Calculated results with some random noise added

* baddeleyite-type HfO2, Ca on the Hf site beside C on the O site: approximate HSE06 binding energy of the pair in charge state -4 -1.62 eV
* monoclinic ZrO2, one Ga atom in place of a host Zr atom paired with Sr at a site normally held by Zr at nearest-neighbour distance: approximate HSE06 (remark: the host may rearrange around Ga_Zr–Sr_Zr(-1); the host may rearrange around Sr_Zr(0)) binding energy associated with Ga_Zr(-1) + Sr_Zr(0) → Ga_Zr–Sr_Zr(-1) 1.3 eV
* 4H-SiC (P63mc), Mg on Si's site next to a vacancy of Si: approximate HSE06 (remark: Mg_Si–v_Si(-1) can rearrange into a lower defect; the host may rearrange around Mg_Si–v_Si(-1); Mg_Si–v_Si can rearrange into a lower defect; v_Si can rearrange into a lower defect) pair binding energy at total charge -1 0.48 eV
* GaN (P63mc), interstitial B diffusion, wurtzite, charge +3: approximate HSE06 energy barrier for diffusion (excluding formation) (within the (0 0 1) plane) 1.08 eV